| Compound | Symmetry | Functional | Result |
|---|---|---|---|
| Nb2SiO7 | P2 | ML-HSE06 | electronic contribution to the dielectric constant 4.25 |
| NiWO4 (nickel(II) tungstate) | C2/m | ML-HSE06 | electronic contribution to the dielectric constant 4.11 |
| Ba2TeSe | R3m | ML-r2SCAN | r2SCAN high-frequency relative permittivity 5.07 |
| KBaAsS3 | P-1 | ML-r2SCAN+rVV10 and HSE06 | electronic contribution to the dielectric constant 4.31 |
| NH4VO(AsO4)·H2O | P21 | ML-r2SCAN+U+rVV10 and HSE06 | electronic contribution to the dielectric constant 2.82 |
| BaCu4VO(PO4)4 | P4212 | ML-HSE06 | electronic contribution to the dielectric constant 3.10 |
| SrMo2O2(P2O7)2 | P21/c | ML-r2SCAN+U and HSE06 | electronic contribution to the dielectric constant 3.01 |
| Ca3MgSe4 | P4/mmm | ML-r2SCAN | electronic contribution to the dielectric constant 5.38 |
| POF3 (phosphorus oxyfluoride) | I41/a | ML-r2SCAN | r2SCAN high-frequency relative permittivity 1.91 |
| ScVTeO6 | P-31c | ML-HSE06 | electronic contribution to the dielectric constant 5.19 |
| Na6Hg7N3F11 | R-3m | ML-r2SCAN | electronic contribution to the dielectric constant 3.29 |
| MgBeSeS | P3m1 | ML-HSE06 | electronic contribution to the dielectric constant 4.63 |